Task: estimate the ML-r²SCAN+rVV10 result for K₂CS₂ (P3̄m1).
Answer: α_V/3 at 300 K 30.8 ppm/K

Q: What does ML-r2SCAN give for La₂GeS (P2/m)?
A: The α_V/3 at 300 K is 10.6 ppm/K.

Q: What does ML-r2SCAN give for Ta4W5 (I4/mmm)?
A: The α_V/3 at 300 K is 5.2 ppm/K.

Q: What does ML-r²SCAN+rVV10, quasi-harmonic to first order give for C₂₀H₂₀MnN₂O₈ (P1̄)?
A: The mean linear thermal expansion coefficient at 300 K from r2SCAN is 15.9 ppm/K.

Task: estimate the ML-r²SCAN+rVV10 result for Fe₂SnSe₅ (iron tin selenide) (P2₁/c).
Answer: α_V/3 at 300 K 12.8 ppm/K

Q: What does ML-r²SCAN, quasi-harmonic to first order give for WMnFe₂B₄ (tungsten manganese iron boride) (P1)?
A: The mean linear thermal expansion coefficient at 300 K from r2SCAN is 7.1 ppm/K.

Q: What does ML-r2SCAN give for ordered Hg₀.₁₂₅Zn₀.₈₇₅S (F4̄3m)?
A: The α_V/3 at 300 K is 7.3 ppm/K.

Q: What does ML-r²SCAN, quasi-harmonic to first order give for TlCuF₃ (thallium copper fluoride) (I4/mcm)?
A: The mean linear thermal expansion coefficient at 300 K from r2SCAN is 24.3 ppm/K.

Task: estimate the ML-r2SCAN result for Gd₃Hf₂BN₆ (R3).
Answer: α_V/3 at 300 K 7.1 ppm/K

Task: estimate the ML-r²SCAN, quasi-harmonic to first order result for LaGaO₃ (lanthanum gallate) (Pcca).
Answer: mean linear thermal expansion coefficient at 300 K from r2SCAN 6.1 ppm/K

Task: estimate the ML-r²SCAN, quasi-harmonic to first order result for Sm6Sc3Ga9Ru2Au3 (P-43m).
Answer: mean linear thermal expansion coefficient at 300 K from r2SCAN 12.6 ppm/K

Task: estimate the ML-r2SCAN result for Ba2As2TeO9 (P-1).
Answer: α_V/3 at 300 K 12.0 ppm/K

Q: What does ML-r²SCAN, quasi-harmonic to first order give for the Os-Pt-Zn compound Os₁₁PtZn₁₂ (Cc)?
A: The mean linear thermal expansion coefficient at 300 K from r2SCAN is 8.5 ppm/K.

Task: estimate the ML-r2SCAN result for Ba₃Hf₂Mg₂Zr₃N₁₀ (P4/nmm).
Answer: α_V/3 at 300 K 7.4 ppm/K

Q: What does ML-r2SCAN give for PtTi₄N₃ (platinum titanium nitride) (P6₃/mcm)?
A: The α_V/3 at 300 K is 7.9 ppm/K.

Task: estimate the ML-r²SCAN, quasi-harmonic to first order result for BaYGe (barium yttrium germanide) (I4/mmm).
Answer: mean linear thermal expansion coefficient at 300 K from r2SCAN 13.8 ppm/K

Task: estimate the ML-r²SCAN+rVV10 result for CaAl2Se4 (R-3m).
Answer: α_V/3 at 300 K 8.9 ppm/K

Q: What does ML-r²SCAN, quasi-harmonic to first order give for the Nb-Cu compound NbCu₃ (I4/mmm)?
A: The mean linear thermal expansion coefficient at 300 K from r2SCAN is 11.2 ppm/K.

Q: What does ML-r²SCAN, quasi-harmonic to first order give for Pr2TaC2 (P42/mnm)?
A: The mean linear thermal expansion coefficient at 300 K from r2SCAN is 6.0 ppm/K.

Q: What does ML-r²SCAN+rVV10, quasi-harmonic to first order give for Ni₅Fe₂Ru₈Sn₂Si₃ (C2/m)?
A: The mean linear thermal expansion coefficient at 300 K from r2SCAN is 8.6 ppm/K.

Task: estimate the ML-r²SCAN+rVV10, quasi-harmonic to first order result for YCuGa3 (I4mm).
Answer: mean linear thermal expansion coefficient at 300 K from r2SCAN 13.8 ppm/K

Task: estimate the ML-r²SCAN, quasi-harmonic to first order result for Be₃Sn₂HO₅ (Cm).
Answer: mean linear thermal expansion coefficient at 300 K from r2SCAN 6.9 ppm/K

Task: estimate the ML-r²SCAN, quasi-harmonic to first order result for MgSi₂AgB₂ (I4₁/amd).
Answer: mean linear thermal expansion coefficient at 300 K from r2SCAN 11.6 ppm/K

Q: What does ML-r²SCAN, quasi-harmonic to first order give for the Hf-Ta-W-Al compound Hf₂TaWAl₃ (P6mm)?
A: The mean linear thermal expansion coefficient at 300 K from r2SCAN is 6.9 ppm/K.

Task: estimate the ML-r²SCAN, quasi-harmonic to first order result for Y₂PtSb (yttrium platinum antimonide) (Amm2).
Answer: mean linear thermal expansion coefficient at 300 K from r2SCAN 11.0 ppm/K

Task: estimate the ML-r2SCAN result for Ti₄C (titanium carbide) (Pm3̄m).
Answer: α_V/3 at 300 K 5.9 ppm/K

Q: What does ML-r²SCAN, quasi-harmonic to first order give for the Sc-Ni-Al compound ScNi₂Al₅ (Immm)?
A: The mean linear thermal expansion coefficient at 300 K from r2SCAN is 11.2 ppm/K.

Task: estimate the ML-r²SCAN, quasi-harmonic to first order result for Chevrel-phase ErMo₆Se₈.
Answer: mean linear thermal expansion coefficient at 300 K from r2SCAN 11.0 ppm/K

Task: estimate the ML-r²SCAN+rVV10 result for In3NiBiPb28S35 (P-1).
Answer: α_V/3 at 300 K 15.4 ppm/K

Task: estimate the ML-r2SCAN result for C5H5N5O (P21/c).
Answer: α_V/3 at 300 K 20.9 ppm/K

Q: What does ML-r²SCAN, quasi-harmonic to first order give for the Sc-Pt-Zn compound Sc₃Pt₈Zn (R3m)?
A: The mean linear thermal expansion coefficient at 300 K from r2SCAN is 10.4 ppm/K.

Task: estimate the ML-r²SCAN+rVV10, quasi-harmonic to first order result for ordered ZrPtSn₀.₅Ge₀.₅ (Pm).
Answer: mean linear thermal expansion coefficient at 300 K from r2SCAN 7.2 ppm/K